Estimated by a model fitted to DFT

ML-estimated HSE06 run on monoclinic hafnium oxide, indium–nitrogen complex (In_Hf–N_i) finished: pairing energy (positive = bound) for neutral pair from neutral constituents = 2.53 eV